A fitted model's guesses (not first-principles results):

β-(Al$_{0.625}$Ga$_{0.375}$)$_2$O$_3$–β-Al$_{0.75}$In$_{0.25}$GaO$_3$ heterointerface on a (001) β-Ga$_2$O$_3$ substrate
functional: an ML model of a dielectric-dependent hybrid+SOC
remark: this method failed a lab check
E$_v$(first layer) - E$_v$(second layer): -0.2 eV

amorphous Al$_{40}$Fe$_{60}$ (density 2.735 g/cm³)
functional: ML-r2SCAN
remark: a learned potential made the glass
low-frequency dielectric constant: 14

monoclinic Y$_6$GeSi$_2$S$_3$ [C2/m, #12]
functional: ML-r2SCAN
estimated VBM–CBM gap: 0.0 eV

AlP(001) with a Hf$_2$Si overlayer
functional: ML-r2SCAN
interfacial energy: 0.8 J/m²

Si(111) with a ZrTe$_3$ overlayer
functional: ML-r2SCAN
interfacial energy: 0.5 J/m²

In0.25Ga0.75As0.3125Sb0.6875/InP on InP(001)
functional: ML-HSE06+SOC
remark: this method failed a lab check
E$_c$(second layer) - E$_c$(first layer): -0.2 eV

orthorhombic Zn$_6$Ni$_6$Mg [Immm, #71]
functional: ML-r2SCAN
estimated VBM–CBM gap: 0.0 eV

monoclinic Al$_2$Ba$_3$Te$_6$ [C2, #5]
functional: ML-HSEsol
remark: without LO-TO splitting
highest optical phonon frequency at Γ: 355 1/cm

amorphous Hf72La15Si13 oxide
functional: ML-r2SCAN with HSE06's shift
remark: a learned potential made the glass; this method failed a lab check
estimated optical band gap (Tauc): 5.6 eV

amorphous 51.4SiO$_2$–34.3TiO$_2$–14.3Al$_2$O$_3$ (mol%)
functional: ML-r2SCAN
remark: a learned potential made the glass
formation energy E$_f$: -3.0 eV atom⁻¹

amorphous Ge$_{21}$Se$_{28}$Te$_{51}$
functional: ML-r2SCAN+rVV10
remark: a learned potential made the glass
modulus of elasticity in tension: 17 GPa

monoclinic SrTlRbO$_3$ [C2/c, #15]
functional: ML-DD-r2SCANH with spin-orbit coupling
estimated VBM–CBM gap: 3.5 eV

orthorhombic BiAu$_2$Pd$_3$ (010) [Cmmm, #65]
functional: ML-r2SCAN
vacuum work function: 4.6 eV

monoclinic Mn$_2$ZrNa$_2$Ge$_3$Se$_9$ [Cm, #8]
functional: ML-r2SCAN
hole effective mass: 0.9 m_e

orthorhombic Ti$_3$Hf$_4$Lu$_2$N$_3$ (010) [Cmcm, #63]
functional: ML-r2SCAN
surface energy: 1.8 J/m²

orthorhombic GaAsSe$_3$ [Cmc2$_1$, #36], neutral V$_{\mathrm{As}}$, As-rich
functional: ML-r2SCAN+rVV10
energy of formation: 1.9 eV